Surrogate-model predictions

estimated HSE06 predicts that the Ga_i-Ni_i complex in wurtzite GaN has a complex binding energy, Ga_i(+1) + Ni_i(0) + e⁻ → Ga_i–Ni_i(0) of 0.76 eV.
ML-HSE06 gives the Ga_Al-O_La pair in rhombohedral LaAlO3 (remark: shallow levels aren't counted) a ε(-2/-3) referenced to the valence band edge of 3.47 eV.
ML-DFT (r2SCAN) gives vanadium hopping between interstitial positions in aluminium nitride (triply positive) a migration barrier of 2.16 eV.
surrogate HSE06 gives arsenic replacing a carbon atom next to gold substituting for carbon in C in Fd-3m a binding energy in the neutral charge state of 5.79 eV.
surrogate HSE06 predicts that a complex of O on the Si sublattice and a single Mg atom replacing Si at nearest-neighbour separation in low quartz (SiO2) has a binding energy (positive if they attract) (Mg_Si(-2) + O_Si(0) → Mg_Si–O_Si(-2)) of 1.48 eV.
ML-estimated r2SCAN gives N(i) in charge state +3 in SiC (3C) an activation energy for migration of 2.5 eV.
ML-HSE06 gives Mg occupying one Al site with an interstitial Be atom as its nearest neighbour in θ-Al2O3 (remark: shallow levels aren't counted) a transition level above valence band (+1/-1) of 5.55 eV.
estimated HSE06 gives Mn migration by the interstitial mechanism in MgO in Fm-3m (rock-salt, charge +1) a long-range migration barrier of 0.38 eV.